Machine-learning estimates for real and hypothetical materials.

At the ML-r2SCAN+rVV10 level, Cd2Sn4Sb3IBr2 (P21) shows a predicted band gap of 0.66 eV.

At the ML-r2SCAN+rVV10 level, amorphous Zr57Si35Hf8 oxide (remark: a learned potential made the glass) shows a density of 4.65 g/cm³.

According to an ML model of a dielectric-dependent hybrid+SOC, CaSnO$_{3}$/Ba$_{0.5}$Ca$_{0.5}$Hf$_{0.5}$Ti$_{0.5}$O$_{3}$ on a (001) SrTiO$_{3}$ substrate (remark: this method failed a lab check) has an electron barrier from the first layer into the second of -0.07 eV.

According to ML-HSE06+SOC, In$_{0.4375}$Ga$_{0.5625}$As$_{0.375}$Sb$_{0.625}$/In$_{x}$Ga$_{1-x}$P (x = 0.375) on a (001) GaAs substrate (remark: this method failed a lab check) has an electron barrier from the first layer into the second of 0.34 eV.